{"formula": "amorphous Ti2Y2O7 on SiGe", "xc": "ML-r2SCAN with hybrid band edges", "remark": "a learned potential made the glass; this method failed a lab check", "conduction-edge offset (Ti2Y2O7 relative to SiGe) [eV]": 1.23}
{"formula": "amorphous Sc2Ti2O7 on InGaP2", "xc": "ML-r2SCAN with hybrid band edges", "remark": "a learned potential made the glass; this method failed a lab check", "conduction-edge offset (Sc2Ti2O7 relative to InGaP2) [eV]": 1.04}
{"formula": "amorphous Al2Ba2O5 on InAs", "xc": "ML-r2SCAN with hybrid band edges", "remark": "a learned potential made the glass; this method failed a lab check", "conduction-edge offset (Al2Ba2O5 relative to InAs) [eV]": 3.26}
{"formula": "amorphous Al0.7Ti0.3O1.2N0.3 on GaN", "xc": "ML-r2SCAN with hybrid band edges", "remark": "a learned potential made the glass; this method failed a lab check", "conduction-edge offset (Al0.7Ti0.3O1.2N0.3 relative to GaN) [eV]": 1.26}
{"formula": "amorphous Al0.5Ca0.5O0.91N0.23 on GaN", "xc": "ML-r2SCAN with hybrid band edges", "remark": "a learned potential made the glass; this method failed a lab check", "conduction-edge offset (Al0.5Ca0.5O0.91N0.23 relative to GaN) [eV]": 1.46}
{"formula": "amorphous B0.8Er0.2O1.5 on GaN", "xc": "ML-r2SCAN with hybrid band edges", "remark": "a learned potential made the glass; this method failed a lab check; 4f levels left out", "conduction-edge offset (B0.8Er0.2O1.5 relative to GaN) [eV]": 3.83}
{"formula": "amorphous Al0.6Ta0.4O1.9 on InSb", "xc": "ML-r2SCAN with hybrid band edges", "remark": "a learned potential made the glass; this method failed a lab check", "conduction-edge offset (Al0.6Ta0.4O1.9 relative to InSb) [eV]": 3.00}
{"formula": "amorphous Al0.8Pr0.2O0.91N0.39 on SiGe", "xc": "ML-r2SCAN with hybrid band edges", "remark": "a learned potential made the glass; this method failed a lab check; 4f levels left out", "conduction-edge offset (Al0.8Pr0.2O0.91N0.39 relative to SiGe) [eV]": 1.78}